Rough figures, taken from calculations and perturbed at random.

For a system consisting of the GaAs/Ge(001) heterojunction with Si replacing an interfacial Ge atom (1.55 × 10¹⁴ atoms per square centimeter), the approximate r2SCAN meta-GGA change in the band discontinuities (GaAs minus germanium) is about 0.0 eV.
Within approximate r2SCAN+rVV10 with HSE06 band edges, the conduction-band offset (InSe minus SiH) for a vertical InSe/SiH heterostructure of monolayers comes to about -1.54 eV.
Modelling As(i) migration in 3C-SiC (q = +1, unpaired electrons: 2) (remark: If the spin changes on the way, to 0 unpaired electrons, the barrier in r2SCAN could be as low as 3.18 eV; If the spin changes on the way, to 0 unpaired electrons, the barrier in HSE06 could be as low as 3.10 eV) with approximate HSE06 hybrid DFT, one finds that the migration energy (Em) for three-dimensional transport is about 2.9 eV.
Note on the Σ13(510) boundary of Mo with C segregated to the compact substitutional site: average segregation energy per defect with approximate r2SCAN (Ansatz, on a learned potential's structure, mesh ang: 32) is -1.45 eV.
Approximate r2SCAN+rVV10 with HSE06 band edges predicts the conduction-band offset (Cu2O minus As2Se3) for Cu2O(110)/As2Se3(010) to be about 0.39 eV.
Q: What is the approximate r2SCAN with HSE06 band edges n-type Schottky barrier height for the VAu2/diamond(111) interface (remark: this method failed its lab check)? A: 3.33 eV.
At the approximate r2SCAN meta-GGA level, the ΔE_seg (bulk Si → interface) for the Si0.75Ge0.25/Si(001) heterojunction with Ga on an interfacial Ge or Si site (1.69 × 10¹⁴ atoms per square centimeter) (remark: the alloy is an ordered stand-in) is -0.12 eV.
Going by approximate HSE06 hybrid DFT, the transition level ε(+2/+1) measured down from the CBM for C on Ga's site next to Fe on Ga's site in wurtzite GaN (P63mc) should be about 2.77 eV.
Next is the O(i)-O(i) complex in monoclinic ZrO2 (P21/c), where approximate HSE06 hybrid DFT puts the metastable transition level ε(-2/-3) measured down from the CBM at about 2.0 eV.
Here the complex binding energy (energy cost of separating the pair) for (Sn(Si)–O(i))′′ formed from Sn(Si)^× + O(i)′′ for the Sn(Si)-O(i) complex in α-quartz SiO2 is given by approximate PBE0 as about 1.08 eV.
For the Mg(Ga)-Se(As) complex in As1 Ga1, the complex binding energy (energy cost of separating the pair) for neutral defects at the approximate HSE06 hybrid DFT level of theory is about 2.36 eV.
